Surrogate-model predictions

Task: estimate the estimated HSE06 result for a C–Ni defect pair (C(i)–Ni(i)) in tetragonal germanium dioxide.
Answer: binding energy (positive if they attract) (C_i(0) + Ni_i(0) → C_i–Ni_i(0)) 1.34 eV

Task: estimate the ML-HSE06 result for a vacancy–vacancy defect pair (V(O)–V(O)) in ceria (CeO2).
Answer: binding energy (positive if they attract) (v_O(+1) + v_O(+2) → v_O–v_O(+3)) -0.15 eV

Q: What does surrogate HSE06 give for In on Si's site next to a vacancy of Zr in ZrSiO4 [I41/amd]?
A: The binding energy (positive if they attract) (In_Si(-1) + v_Zr(-4) → In_Si–v_Zr(-5)) is -0.95 eV.

Task: estimate the surrogate HSE06 result for a P–Zr defect pair (P(Hf)–Zr(Hf)) in hafnon (hafnium silicate).
Answer: binding energy (positive if they attract) (Fermi level at mid-gap) 0.04 eV

Q: What does ML-HSE06 give for an Ag–Na defect pair (Ag(Hf)–Na(i)) in monoclinic hafnium oxide [P21/c, no. 14]?
A: The binding energy (positive if they attract) (Ag_Hf(-1) + Na_i(+1) → Ag_Hf–Na_i(0)) is 0.94 eV.

Task: estimate the ML-estimated HSE06 result for a F–Ti defect pair (F(N)–Ti(B)) in hexagonal boron nitride.
Answer: binding energy (positive if they attract) (between neutral defects) 2.27 eV

Task: estimate the estimated HSE06 result for a C–P defect pair (C(P)–P(i)) in GaP (gallium phosphide).
Answer: binding energy (positive if they attract) (between neutral defects) 2.18 eV

Task: estimate the ML-HSE06 result for La on Al's site next to interstitial Fe in wurtzite AlN [P63mc].
Answer: binding energy (positive if they attract) (Fermi level at the conduction band's bottom) 0.34 eV

Task: estimate the estimated HSE06 result for a Cu–Sr defect pair (Cu(Sn)–Sr(Sn)) in cassiterite (tin dioxide).
Answer: binding energy (positive if they attract) (Cu_Sn(-2) + Sr_Sn(-2) → Cu_Sn–Sr_Sn(-4)) -0.87 eV

Task: estimate the estimated HSE06 result for an Ag–N defect pair (Ag(In)–N(O)) in bixbyite indium oxide.
Answer: binding energy (positive if they attract) (Ag_In(-1) + N_O(+2) → Ag_In–N_O(+1)) 3.4 eV

Q: What does surrogate HSE06 give for a Re–Fe defect pair (Re(W)–Fe(i)) in 2H-tungsten diselenide?
A: The binding energy (positive if they attract) (Fermi level at mid-gap) is 0.01 eV.

Q: What does surrogate HSE06 give for C on Ca's site next to Nb on Ca's site in CaF2 [Fm-3m]?
A: The binding energy (positive if they attract) (C_Ca(0) + Nb_Ca(+1) → C_Ca–Nb_Ca(+1)) is 1.42 eV.